* monolayer BiOI on Pt(100): ML-r2SCAN+rVV10 unrelaxed work of adhesion 0.97 J/m^2
* ZrS2 monolayer/Ag(111): ML-r2SCAN+rVV10 unrelaxed work of adhesion 0.85 J/m^2
* GaSe monolayer/Re(10-10): ML-r2SCAN+rVV10 unrelaxed work of adhesion 2.01 J/m^2
* BiOCl monolayer/TiN(100): ML-r2SCAN+rVV10 unrelaxed work of adhesion 0.55 J/m^2